# A fitted model's guesses for known or invented materials

When Fe4Au3SmO12 (space group #204) is calculated with ML-r2SCAN+U, the bulk modulus K is 208 GPa.
We ran ML-r2SCAN on Sn2SbTe (space group #123) and found that its intrinsic resistivity at 300 K is 23.1 μΩ-cm.
We ran ML-r2SCAN with HSE06 band edges on ScGa on CdZnTe2(110) (remark: this method failed a lab check) and found that its n-type barrier height is 0.32 eV.
When Pr2MoN2 (space group P42/mnm) is calculated with ML-r2SCAN, the bare plasma frequency ωpl is 2.45 eV.